Estimates for ideal, clean interfaces

| Crystal | Theory | Remark | Work of separation (WoS) [J/m²] |
|---|---|---|---|
| P63/mmc Ti2AlN (0001)/P6/mmm vanadium diboride (10-11) junction | estimated r²SCAN+rVV10 | - | 4.9 |
| P4/mmm TiAlN2 (001) [rock salt (100)]/Imma BaAg2 (011) junction | estimated r²SCAN+rVV10 | - | 1.08 |
| P4/mbm YB4(110) on P6/mmm MgB2(0001) | estimated r²SCAN+rVV10 | - | 3.74 |
| Pm-3m CuAu3 (110)/P42/mnm magnesium bismuthate (110) junction | estimated r²SCAN+rVV10 | this method failed a lab check: work of separation | 1.99 |